According to ML-r2SCAN, Ba3Sr3Mg11Ag11 (space group F222) has an imaginary part of the interband dielectric function at 1.25 eV of 24.6.

At the ML-r²SCAN+rVV10 level, Sc2OsSn (space group P21/m) shows an imaginary part of the interband dielectric function at 1.25 eV of 28.2.

At the ML-r2SCAN level, Ti$_{2}$AlGa$_{6}$Ni$_{15}$ (space group Immm, orthorhombic) shows an imaginary part of the interband dielectric function at 1.25 eV of 40.9.

According to ML-r2SCAN, Ba$_{5}$PtAg$_{2}$ (space group Pbam, orthorhombic) has an imaginary part of the interband dielectric function at 1.25 eV of 20.4.

At the ML-r2SCAN level, Tm5Ta3Al2Tl3 (space group C2/m) shows an imaginary part of the interband dielectric function at 1.25 eV of 28.6.

According to ML-r2SCAN, Ba$_{7}$In$_{3}$N$_{2}$ (space group Cmmm, orthorhombic) has an imaginary part of the interband dielectric function at 1.25 eV of 10.8.

At the ML-r²SCAN+rVV10 level, La4Cu3Sb8 (space group I-42m) shows an imaginary part of the interband dielectric function at 1.25 eV of 9.7.

At the ML-r2SCAN level, Y$_{2}$PtGa (space group P2$_{1}$/m, monoclinic) shows an imaginary part of the interband dielectric function at 1.25 eV of 29.5.

According to ML-r2SCAN, Y$_{2}$Au$_{4}$TaGa$_{4}$ (space group Fmmm, orthorhombic) has an imaginary part of the interband dielectric function at 1.25 eV of 31.4.

According to ML-r2SCAN, Ba$_{5}$Ag$_{2}$Al (space group I4/mmm, tetragonal) has an imaginary part of the interband dielectric function at 1.25 eV of 20.3.

At the ML-r2SCAN level, ScPtB$_{4}$ (space group Pbam, orthorhombic) shows an imaginary part of the interband dielectric function at 1.25 eV of 18.3.

At the ML-r2SCAN level, Ca$_{2}$Eu$_{4}$Al$_{9}$Au$_{18}$ (space group R3m, rhombohedral) shows an imaginary part of the interband dielectric function at 1.25 eV of 32.0.

According to ML-r2SCAN, LaZr$_{4}$NbZn$_{16}$ (space group F$\bar{4}$3m, cubic) has an imaginary part of the interband dielectric function at 1.25 eV of 34.1.

According to ML-r2SCAN, Hf$_{2}$BiBa (space group Iba2, orthorhombic) has an imaginary part of the interband dielectric function at 1.25 eV of 16.2.

According to ML-r2SCAN, VPdCuP2 (space group Pnma) has an imaginary part of the interband dielectric function at 1.25 eV of 27.3.

According to ML-r2SCAN, Y2InSi2 (space group P4/mbm) has an imaginary part of the interband dielectric function at 1.25 eV of 26.1.

At the ML-r2SCAN level, Mg18TiCu8PRu (space group P-4m2) shows an imaginary part of the interband dielectric function at 1.25 eV of 43.5.

According to ML-r2SCAN, La2ZnGa7 (space group P-4m2) has an imaginary part of the interband dielectric function at 1.25 eV of 38.2.

According to ML-r2SCAN, La5AuCu4 (space group P4/mmm) has an imaginary part of the interband dielectric function at 1.25 eV of 16.7.

According to ML-r2SCAN, Ge$_{4}$SnC$_{2}$P (space group P$\bar{6}$m2, hexagonal) has an imaginary part of the interband dielectric function at 1.25 eV of 8.8.

At the ML-r2SCAN level, Y$_{3}$Sc$_{3}$Au$_{2}$C$_{2}$O$_{2}$ (space group P3m1, trigonal) shows an imaginary part of the interband dielectric function at 1.25 eV of 11.7.

At the ML-r2SCAN level, CaSrPd$_{4}$ (space group F$\bar{4}$3m, cubic) shows an imaginary part of the interband dielectric function at 1.25 eV of 34.0.

According to ML-r2SCAN, Zr$_{8}$AlInGe$_{2}$C$_{4}$ (space group P1, triclinic) has an imaginary part of the interband dielectric function at 1.25 eV of 23.9.

At the ML-r2SCAN level, BaAuZn$_{2}$Ga (space group Imm2, orthorhombic) shows an imaginary part of the interband dielectric function at 1.25 eV of 33.6.